Estimates, from a fitted model

Columns: ML-estimated bandgap [eV]; ML-estimated volume per atom [Å³/atom]; ML-estimated melting point [kelvin]
Li2CdGeTe4: 1.1, 30.1, 879
aluminum manganese nitride Al0.77Mn0.23N: 3.1, 10.51, 2126
C3N: 2.8, 11.20, 1065
Rb2CoTe2Hg3I6: 2.0, 38.9, 680
MnS0.75O0.25: 2.8, 18.45, 1644
WSe1.8Te0.2: 1.5, 20.8, 1630
KCeS1.99Se0.01: 2.5, 28.2, 1836
GaAs0.94Ge0.06 [F-43m]: 1.3, 22.7, 1351
SiTe0.4S1.6: 2.8, 26.2, 928
ordered K0.5Rb1.5Se: 2.4, 41.0, 1005
Co7Li4O24P6: 4.3, 10.72, 1319
Ba3Gd2O16P4: 6.7, 13.73, 1707
cesium potassium tin oxide CsK3SnO4: 3.6, 21.3, 1143
barium bismuth oxide BaBi2O4: 3.0, 19.15, 1151
CsScS2 [R-3m]: 3.2, 25.7, 1740
aluminum tin selenide Al4SnSe7: 2.9, 26.0, 1255
sodium tantalum iron sulfide NaTaFeS4: 1.2, 20.8, 1266
B2O12Rb3Ta3: 4.2, 13.52, 1641
Ba3Br0.02Cl0.98InS4: 3.5, 28.0, 1573
KAs3F10 [P63]: 5.9, 16.24, 430
AuHK2S4Zn: 2.5, 23.2, 815
Cu0.01Bi2Se2S0.8O0.2: 0.52, 26.6, 940
H4O11S2Sr3: 7.2, 11.74, 1030
Bi1.9Sb0.1S3: 1.3, 25.1, 1007